Machine-learning estimates for possibly hypothetical materials.

With ML-r2SCAN, we obtain for Ca5Rh2Ni2 (Cmce) a plasma energy ħω_p of 2.3 eV.
With ML-HSE06 + SOC, we obtain for the In0.4375Ga0.5625As0.1875P0.8125/In0.4375Ga0.5625As0.25P0.75 heterojunction on InP(001) (remark: this method failed a lab check) a conduction band offset Ec(In0.4375Ga0.5625As0.25P0.75) − Ec(In0.4375Ga0.5625As0.1875P0.8125) of 0.0 eV.
Calculations on amorphous TiO2–Ta2O5–SnO2–Nb2O5 (62.7 mol% TiO2, 28.8 mol% Ta2O5, 6.5 mol% SnO2, 2 mol% Nb2O5) with ML-r2SCAN (remark: a learned potential made the glass) yield a static dielectric constant ε0 of 23.
With ML-r2SCAN+rVV10, we obtain for amorphous In2O3–ZnO–Ga2O3–SiO2 (36 mol% In2O3, 41.7 mol% ZnO, 7.9 mol% Ga2O3, 14.4 mol% SiO2) (remark: a learned potential made the glass) an E_form of -1.9 eV/atom.
Calculations on a hydrogen interstitial (H_i) in SrTe (Fm-3m) with ML-r2SCAN+rVV10 with HSE06 band edges (remark: further charges may be stable) yield an E(+1/0) - E_VBM of 1.2 eV.
With ML-r2SCAN+rVV10 with HSE06 band edges, we obtain for Cu (111) on an YOF (0001) substrate an n-SBH of 3.3 eV.
Calculations on the KO6Sc2Ta(0001) surface (R-3) with ML-r2SCAN yield an ionization potential (IP) of 4.8 eV.
Calculations on Co3LaNi2 (P6/mmm) with ML-r2SCAN yield a predicted bandgap of 0.0 eV.
With ML-r2SCAN+rVV10 with HSE06 band edges, we obtain for monoclinic Nb2Se (001)/cubic ZnS (110) (remark: this method failed a lab check) an n-SBH of 1.1 eV.
With ML-r2SCAN+rVV10 with HSE06 band edges, we obtain for cadmium-site yttrium (Y_Cd) in ordered Mg0.4Cd0.6Se0.2S0.8 (I-4m2) (remark: further charges may be stable) an E(+1/0) - E_VBM of 2.6 eV.
With ML-r2SCAN+rVV10, we obtain for Fm-3m Ba2MgWO6(110) on Fddd Sc2S3(001) (remark: this method failed a lab check) a work of interfacial separation of 1.0 J/m^2.
Calculations on antisite oxygen on the mercury sublattice (O_Hg) in ordered Hg0.5Zn0.5O (P3m1) with ML-r2SCAN+rVV10 with HSE06 band edges (remark: further charges may be stable) yield an E(+1/0) - E_VBM of 0.7 eV.
With ML-r2SCAN, we obtain for Ba2Sc3RuSn2 (P4/mmm) a predicted bandgap of 0.0 eV.
Calculations on AlBZr2 (P63/mmc) with ML-r2SCAN yield a bulk resistivity at room temperature of 36 μΩ-cm.
With ML-RPBE, we obtain for the AlBTi2(111) surface (Cmcm) an E_ads(Cl) from RPBE of -2.0 eV.
Calculations on BrClF2Mg2 (P4mm) with ML-r2SCAN+rVV10 (remark: without LO-TO splitting) yield a highest phonon wavenumber at q = 0 (without LO–TO splitting) of 454 cm-1.